Crystal  Symmetry  Method  Remark  Result
Zn₅Co₆Sn₅Mo₈  I4/mmm, tetragonal  ML-r2SCAN, quasi-harmonic to first order  -  r²SCAN orientation-averaged coefficient of linear thermal expansion at 300 K 9.6 ppm/°C
Co₂As₂O₅  P1̄, triclinic  ML-hybrid DFT (HSE06)  -  predicted energy band gap 3.81 eV
CaSnO3/AgNb0.25Sb0.75O3 on Ba0.5Sr0.5TiO3(001)  -  an ML model of a dielectric-dependent hybrid with spin–orbit coupling  this method failed a lab check  conduction band offset ΔEc (positive if lower in CaSnO₃) -1.67 eV
GaAs0.8125Sb0.1875/Al0.8125Ga0.1875As on In0.125Al0.875As(001)  -  ML-HSE06 with spin–orbit coupling  this method failed a lab check  valence band offset ΔEv (positive if lower in Al₀.₈₁₂₅Ga₀.₁₈₇₅As) 0.69 eV